Source of all values: a machine-learned model estimating the named method's output, not calculations or measurements. Some random noise has been added.

Using estimated r2SCAN, we find that the best-site segregation energy for a single Ni interstitial at an interface site in the Hf5Ga3/Si(001) stack (remark: an idealized interface) is about -1.9 eV.
Estimated minimum segregation energy (interface minus semiconductor interior, at the most favourable site) for Cu at an interstitial site at the amorphous Dy0.6Hf0.4O1.7/SiGe3(001) interface (remark: an idealized interface; a learned potential made the glass) (estimated r2SCAN): -1.6 eV.
For the solute segregation energy (energy with the dopant at its preferred interface site less that with it in the semiconductor) of Be on a host lattice site at the boundary between Ge(110) and a film of C49-TiSi2 (remark: an idealized interface), estimated r2SCAN yields -0.9 eV.
Based on estimated r2SCAN, the segregation energy for the Bi_Ge substitutional defect sitting between the Pd5In3 film and the Ge(001) surface (remark: an idealized interface) is estimated at -1.9 eV.
Our estimated r2SCAN estimate of the bulk-to-interface transfer energy (dopant energy at the best interface site minus that in the semiconductor) for the Ti/Si(110) heterointerface hosting a substitutional Zn atom (remark: an idealized interface) is -2.1 eV.
In the case of a single Sb atom replacing Si sitting between the TaNi2 film and the Si(111) surface (remark: an idealized interface), the interfacial segregation energy (energy at the preferred interface site, taking the semiconductor interior as zero) from estimated r2SCAN is -1.0 eV.
Result for NiAs on Ge(001) with one Au atom in an interstitial position at the interface (remark: an idealized interface), estimated r2SCAN level, dopant segregation energy (positive if the dopant prefers the semiconductor interior to every interface site): -2.3 eV.
Q: What is the estimated r2SCAN segregation energy (dopant energy at the best interface site minus that inside the semiconductor) for the C interstitial at the interface that Ge(001) forms with V3Si (remark: an idealized interface)? A: -3.2 eV.
According to estimated r2SCAN, the solute segregation energy (energy with the dopant at its preferred interface site less that with it in the semiconductor) for an extra Fe atom between lattice sites where Hf2Pd meets Si(001) (remark: an idealized interface) equals about -2.9 eV.
Using estimated r2SCAN, we find that the interfacial dopant segregation energy for Na at an interstitial site in the interfacial region of Ta/Si(110) (remark: an idealized interface) is -1.13 eV.
Property: dopant segregation energy; system: B substituting for Si at an interface site in the Ti2In5/Si(111) stack (remark: an idealized interface); estimated r2SCAN value: about -1.0 eV.
Estimated r2SCAN segregation energy for the N-on-Si substitution placed at the Re-on-Si(110) interface (remark: an idealized interface): about -2.8 eV.
Modelling the Sb_Si substitutional defect placed at the amorphous Al2Mg2O5-on-Si(001) interface (remark: an idealized interface; a learned potential made the glass) with estimated r2SCAN, one finds that the interface segregation energy (referenced to the dopant inside the semiconductor, negative if the best interface site attracts it) is about -0.36 eV.
Our estimated r2SCAN estimate of the segregation energy (energy change on moving the dopant from inside the semiconductor to its most stable interface site) for S substituting for Si where HfRh (relaxed from COD 1522742) meets Si(111) (remark: an idealized interface) is about -2.07 eV.
For an interstitial Pd atom where Hf5Si3 meets SiGe(110) (remark: an idealized interface), the estimated r2SCAN interfacial segregation energy is -1.8 eV.
In estimated r2SCAN, the interface segregation energy (lowest-energy interface site minus semiconductor bulk site) associated with an extra vanadium atom between lattice sites where ZrC meets Si(110) (remark: an idealized interface) is -2.0 eV.
[estimated r2SCAN] The segregation energy (negative when the best interface site is more stable than a site inside the semiconductor) for the Bi-on-Si substitution at the Si(001) face beneath a layer of Bi (remark: an idealized interface) is -1.3 eV.
